C16K14N2O4 (P-1) was studied in ML-r2SCAN+rVV10 shifted to the HSE06 gap, where its refractive-index anisotropy at 589 nm equals 0.33.

Pd3BaO6 (Cmmm) was studied in ML-r2SCAN+U shifted to the HSE06 gap, where its refractive-index anisotropy at 589 nm equals 0.64.